# Values estimated by a neural network for known or invented materials

Q: What does ML-r2SCAN with HSE06 band edges give for a P dopant on a Si site (PSi) in SiS2 (P21/c, No. 14) (remark: further charges may be stable)?
A: The E(+/0) - E_VBM is 2.5 eV.

Task: estimate the ML-r2SCAN+rVV10 with HSE06 band edges result for a C dopant on a Se site (CSe) in Ba3P2Se8 (P21/c, No. 14) (remark: further charges may be stable).
Answer: E(+/0) - E_VBM 0.8 eV

Q: What does ML-r2SCAN with HSE06 band edges give for interstitial Sr in LiSr2ReAs4 (P21) (remark: further charges may be stable)?
A: The E(+/0) - E_VBM is 1.0 eV.

Task: estimate the ML-r2SCAN with HSE06 band edges result for a Cd-on-O antisite defect (CdO) in K3CdB5O10 (P21/c, No. 14) (remark: further charges may be stable).
Answer: E(+/0) - E_VBM 3.3 eV

Q: What does ML-HSE06 give for a P-on-Mg antisite defect (PMg) in MgGeP2 (P-4m2, No. 115) (remark: further charges may be stable)?
A: The E(+/0) - E_VBM is 1.1 eV.

Task: estimate the ML-r2SCAN with HSE06 band edges result for a F dopant on a S site (FS) in CaSc2S4 (Pnma, No. 62) (remark: further charges may be stable).
Answer: E(+/0) - E_VBM 2.3 eV

Task: estimate the ML-HSE06 result for an Y dopant on a Ba site (YBa) in BaAu2O4 (I41/a, No. 88) (remark: further charges may be stable).
Answer: E(+/0) - E_VBM 2.5 eV

Q: What does ML-r2SCAN with HSE06 band edges give for a Fe dopant on a Zn site (FeZn) in ZnTiO3 (R-3, No. 148) (remark: further charges may be stable)?
A: The E(+/0) - E_VBM is 3.1 eV.

Task: estimate the ML-DD-RSH-CAM result for an Al dopant on a Mg site (AlMg) in MgGeO3 (Cmcm, No. 63) (remark: further charges may be stable).
Answer: E(+/0) - E_VBM 6.2 eV

Q: What does ML-r2SCAN with HSE06 band edges give for a F dopant on an O site (FO) in double perovskite Ba2InSbO6 (remark: further charges may be stable)?
A: The E(+/0) - E_VBM is 2.6 eV.

Task: estimate the ML-DD-RSH-CAM result for a Br dopant on a Se site (BrSe) in PtGeSe (Pca21, No. 29) (remark: further charges may be stable).
Answer: E(+/0) - E_VBM 0.7 eV

Q: What does ML-r2SCAN with HSE06 band edges give for the Sr self-interstitial (Sr_i) in SrO (Fm-3m, No. 225) (remark: further charges may be stable)?
A: The E(+/0) - E_VBM is 4.8 eV.

Task: estimate the ML-HSE06 result for a Mg dopant on a Cu site (MgCu) in BiCuO2 (P21/m, No. 11) (remark: further charges may be stable).
Answer: E(+/0) - E_VBM 1.8 eV

Q: What does ML-HSE06 give for a vacant Sb site (VSb) in Ca2AlSbN4 (P-1, No. 2) (remark: further charges may be stable)?
A: The E(+/0) - E_VBM is 1.9 eV.

Task: estimate the ML-HSE06 result for a Tm dopant on a Mg site (TmMg) in Mg2ZnSe2S (Cmc21, No. 36) (remark: further charges may be stable; 4f levels left out).
Answer: E(+/0) - E_VBM 3.4 eV

Q: What does ML-r2SCAN with HSE06 band edges give for a vacant As site (VAs) in ordered Mg0.25Zn0.5Cd0.25SiAs2 (Ima2, No. 46) (remark: further charges may be stable)?
A: The E(+/0) - E_VBM is 0.4 eV.

Q: What does ML-DD-RSH-CAM give for an O dopant on a F site (OF) in BaF2 (Fm-3m, No. 225) (remark: further charges may be stable)?
A: The E(+/0) - E_VBM is 4.5 eV.

Task: estimate the ML-r2SCAN with HSE06 band edges result for a Bi-on-Y antisite defect (BiY) in BiYO3 (Pnma, No. 62) (remark: further charges may be stable).
Answer: E(+/0) - E_VBM 1.0 eV

Q: What does ML-HSE06 give for a N dopant on an O site (NO) in Ba2LaNbO6 (R-3, No. 148) (remark: further charges may be stable)?
A: The E(+/0) - E_VBM is 1.9 eV.

Task: estimate the ML-r2SCAN with HSE06 band edges result for a Cr dopant on a Mg site (CrMg) in MgTiO3 (R-3, No. 148) (remark: further charges may be stable).
Answer: E(+/0) - E_VBM 4.1 eV

Q: What does ML-r2SCAN+rVV10 with HSE06 band edges give for a vacant Ga site (VGa) in Ga2TeSe2 (Cc, No. 9) (remark: further charges may be stable)?
A: The E(+/0) - E_VBM is 0.4 eV.

Task: estimate the ML-HSE06 result for a Mo dopant on an As site (MoAs) in orthorhombic Cu3AsS4 (remark: further charges may be stable).
Answer: E(+/0) - E_VBM 0.6 eV

Task: estimate the ML-HSE06 result for a Zr dopant on an In site (ZrIn) in In2SnO5 (Cmcm, No. 63) (remark: further charges may be stable).
Answer: E(+/0) - E_VBM 2.9 eV

Task: estimate the ML-DD-RSH-CAM result for N on O's site in Ca3ZrSi2O9 (P21/c) (remark: further charges may be stable).
Answer: E(+/0) - E_VBM 2.2 eV